Learned estimates of DFT results for possibly hypothetical materials:

Br4 Cs1 Tm1(11-2) surface in C2/c by ML-r²SCAN+rVV10 (remark: 4f levels left out) -> IP 6.90 eV
NaNi2CoO4 in Cmcm, (100) surface by ML-r²SCAN+U+rVV10 -> IP 4.71 eV
C7H6ClNO5(01-1) surface in P-1 by ML-r²SCAN+rVV10 -> IP 6.44 eV
LaYbO3 perovskite(101) surface by ML-r2SCAN -> IP 4.31 eV